{"formula": "Y3AsS3", "sg": "R3m, No. 160", "xc": "ML-r²SCAN+rVV10 and r²SCAN", "mean polar LO phonon energy [meV]": 34.5}
{"formula": "In0.3125Ga0.6875P0.5625Sb0.4375/In0.625Ga0.375P heterojunction on a (110) GaAs substrate", "xc": "ML-HSE06 + spin-orbit coupling", "predicted energy gap of In0.625Ga0.375P [eV]": 1.76}
{"formula": "Fe2La6Ge", "sg": "Immm, No. 71", "xc": "ML-DFT-r2SCAN", "root-mean-square Fermi velocity [×10⁵ m/s]": 1.93}
{"formula": "ScZrNi", "sg": "P21", "xc": "ML-DFT-r2SCAN", "width of the photon-energy range with hyperbolic dispersion [eV]": 0.000}